# Estimates from a network trained on simulations for known or invented materials (not first-principles results)

Ba4Ge3O10 (space group C2/m)
functional: ML-r2SCAN
me*: 0.4 m₀